Surrogate-model predictions

Pm$\bar{3}$m cobalt aluminide (110) grown on F$\bar{4}$3m aluminum arsenide (110); ML-r²SCAN+rVV10 (remark: this method failed a lab check: work of separation); ideal work of separation: 2 J m-2
P6$_{3}$/mmc dysprosium(10$\bar{1}$0) grown on Pnma Pt$_{2}$Ge$_{3}$(201); ML-r²SCAN+rVV10; ideal work of separation: 3.16 J m-2
Fm$\bar{3}$m strontium chloride (111) grown on P6$_{3}$mc zinc sulfide (0001)A; ML-r²SCAN+rVV10; ideal work of separation: 0.48 J m-2
R-3m PtCoO2(0001) on Pnnm FeP2(001); ML-r²SCAN+rVV10 (remark: this method failed a lab check: work of separation); ideal work of separation: 5.02 J m-2
Sn(100) on CaZrO3(001) (orthorhombic perovskite structure); ML-r²SCAN+rVV10 (remark: this method failed a lab check: a work of adhesion's change between two substrates); ideal work of separation: 0.72 J m-2
Fm-3m Ni(100) on Pm-3m Ni3Si(100); ML-r²SCAN+rVV10; ideal work of separation: 5.87 J m-2
Pm$\bar{3}$m SrMg(111) grown on Pm$\bar{3}$m iron rhodium (100); ML-r²SCAN+rVV10; ideal work of separation: 2.98 J m-2
C2/m CuAl(11$\bar{2}$) grown on P6$_{3}$/mmc niobium diselenide (0001); ML-r²SCAN+rVV10; ideal work of separation: 1.25 J m-2
Fm$\bar{3}$m Co$_{2}$FeAl(100) grown on P$\bar{6}$m2 molybdenum phosphide (10$\bar{1}$0); ML-r²SCAN+rVV10; ideal work of separation: 4.18 J m-2
P$\bar{4}$3m copper vanadium selenide (100) grown on Fm$\bar{3}$m silver chloride (100); ML-r²SCAN+rVV10; ideal work of separation: 0.85 J m-2
P4/mmm MnPt(101) on C2/m Ga2O3(100); ML-r²SCAN+rVV10 (remark: this method failed a lab check: work of separation); ideal work of separation: 1.09 J m-2
P6/mmm aluminum diboride (10$\bar{1}$2) grown on P4/mmm BaNb$_{4}$O$_{6}$(001); ML-r²SCAN+rVV10; ideal work of separation: 1.95 J m-2